# A fitted model's guesses (not calculations)

orthorhombic CdSiN2 [Pna2_1, No. 33] / ML-DFT (r2SCAN) / static dielectric constant: 11
triclinic Ti7TeO16 [P1, No. 1], (001) surface / ML-DFT (r2SCAN) / surface energy: 0.7 J/m²
orthorhombic NH4H2PO4 / ML-DFT (r2SCAN) / mean linear thermal expansion at 300 K: 19 ppm/K
monoclinic HgCu2Se2O10H2 [C2/m, No. 12] / ML-DFT (r2SCAN) / hole mass: 5 m_e